non-crystalline (SiO2)0.667(Na2O)0.14(P2O5)0.133(B2O3)0.06 was studied in ML-r2SCAN with HSE06's shift (remark: a learned potential made the glass; this method failed a lab check), where its estimated Tauc gap equals 7.0 eV.
Within ML-r2SCAN+rVV10, Fm-3m BaF2(111) on I-42d CuInS2(101) (remark: this method failed a lab check) is found to have a work per unit area to separate the interface into two free surfaces of 0.5 J/m².
Within ML-r2SCAN with HSE06 band edges, a RhPb2/3C-SiC(100) stack (remark: this method failed a lab check) is found to have a ΦBn of 0.7 eV.
Within ML-r2SCAN+rVV10 with HSE06 band edges, the YPd3(100) [Pm-3m]/BaMg2Bi2(0001) [P-3m1] interface (remark: this method failed a lab check) is found to have a ΦBn of 0.5 eV.
Within ML-DFT-r2SCAN, Bi5Sm3O12 (space group I212121) (remark: without LO-TO splitting) is found to have a maximum zone-center phonon frequency (no LO-TO splitting) of 609 cm⁻¹.
Within ML-DFT-HSE06, orthorhombic Fe2HfSi (space group Cmcm) is found to have an estimated energy band gap of 0.0 eV.
non-crystalline (SiO2)0.883(La2O3)0.117 was studied in ML-r2SCAN+rVV10 (remark: a learned potential made the glass), where its formation energy relative to the pure elements equals -3.1 eV/atom.
Within ML-r2SCAN+rVV10, monoclinic KTlZnCl4 (space group P2_1/m) (remark: without LO-TO splitting) is found to have a maximum zone-center phonon frequency (no LO-TO splitting) of 313 cm⁻¹.
Within ML-r2SCAN+rVV10, a film of technetium(10-10) [P6_3/mmc] on zinc silicon arsenide (110) [I-42d] (remark: this method failed a lab check) is found to have a work per unit area to separate the interface into two free surfaces of 2.9 J/m².
A single Mo ↔ Zr site swap in κ-Zr9Mo4Co (charge: 0) was studied in ML-DFT-r2SCAN, where its formation energy of a close antisite pair equals 1.3 eV.
Within ML-DFT-r2SCAN, a ScIr/H-terminated diamond(110) stack is found to have a γ_int of 0.9 J/m².
Within ML-r2SCAN on a learned potential's paths, Zr vacancy (v_Zr) diffusion in trigonal ZrTi4Co6Ge8 (space group P-3m1) (path: the easiest) is found to have a migration energy ΔEm of 3.1 eV.
A F dopant on a S site in triclinic ordered AlCd0.5Hg1.5CuS4 (space group P-1) was studied in ML-r2SCAN+rVV10 with HSE06 band edges (remark: further charges may be stable), where its (+1/0) defect level above the top of the valence band equals 1.3 eV.
non-crystalline (Ta2O5)0.91(La2O3)0.09 was studied in ML-DFT-r2SCAN (remark: a learned potential made the glass), where its static relative permittivity equals 19.
non-crystalline (ZrO2)0.773(Ta2O5)0.136(GeO2)0.091 was studied in ML-DFT-r2SCAN (remark: a learned potential made the glass), where its static relative permittivity equals 21.
KCdRh2O6 (space group R-3) was studied in ML-r2SCAN+U, where its ΔEf equals -1.1 eV/atom.